Provenance: each value below was estimated by a machine-learned model emulating the named method, and none was calculated or measured. Some random noise has been added.

In this work, the complex binding energy (neutral pair from neutral constituents, energy cost of separating the pair) for interstitial B next to interstitial Co in wurtzite ZnO (P63mc) at the surrogate DFT-HSE06 level is 1.8 eV.
The surrogate DFT-HSE06 functional places the binding energy of the complex (neutral defects, positive means attraction) for substitutional boron complexed with substitutional hafnium in C (Fd-3m) at 2.04 eV.
As for interstitial Cl next to interstitial Cu in 4H-SiC (P6_3mc), the binding energy (positive if they attract) (between neutral defects) with surrogate DFT-HSE06 comes out at 2.2 eV.
For the defect-pair binding energy for Ru occupying one W site paired with one Cl atom adsorbed on the sheet at nearest-neighbour distance in single-layer WS2 (remark: all defects neutral), the surrogate DFT-HSE06 value is 1.3 eV.
Next is a scandium interstitial complexed with a nitrogen-on-oxygen substitution (Scᵢ–N_O) in α-tin monoxide, where surrogate DFT-HSE06 puts the pairing energy for neutral pair from neutral constituents (> 0 is attractive) at 0.9 eV.
The entry for selenium replacing oxygen next to a native oxygen interstitial in cubic In2O3 records the surrogate DFT-HSE06 binding energy (energy cost of separating the pair) for neutral pair from neutral constituents as 0.5 eV.
Surrogate DFT-HSE06 puts the binding energy (energy cost of separating the pair) for neutral defects for a La dopant on an Al site next to an interstitial Mn atom in AlN at 0.7 eV.
Surrogate DFT-HSE06 puts the binding energy of the complex (isolated defects minus complex) for neutral pair from neutral constituents for P on O's site next to interstitial Na in monoclinic HfO2 (P21/c) at 2.81 eV.
System: a H–Fe defect pair (H$_{\mathrm{O}}$–Fe$_{\mathrm{i}}$) in ceria (cerium dioxide); functional: surrogate DFT-HSE06; binding energy (positive if they attract) (between neutral defects): 2.4 eV.
According to surrogate DFT-HSE06, the binding energy of the complex (neutral pair from neutral constituents, isolated defects minus complex) for the Pt–Ni complex (Pt_i–Ni_i) in 2H-tungsten diselenide (P6_3/mmc) equals 1.16 eV.
Result for the Nb<sub>i</sub>–Co<sub>In</sub> pair in cubic indium(III) oxide, surrogate DFT-HSE06 level, binding energy of the complex for neutral defects (positive = bound): about 2.85 eV.
As for a Pt-on-Zr substitution complexed with a Mn-on-Hf substitution in monoclinic HfZrO4 (Pc, monoclinic, ordered alloy structure), the binding energy of the complex (energy released on pairing) for neutral pair from neutral constituents with surrogate DFT-HSE06 comes out at 1.52 eV.
Method: surrogate DFT-HSE06; property: pairing energy for neutral pair from neutral constituents (energy released on pairing); structure: the niobium-arsenic pair (NbSn–AsO) in α-tin(II) oxide (P4/nmm, #129); value: 0.97 eV.
The predicted binding energy (positive if they attract) (between neutral defects) for the vacancy–F complex (V$_\text{O}$–F$_\text{O}$) in α-quartz GeO$_{2}$, using surrogate DFT-HSE06, is about 1.18 eV.
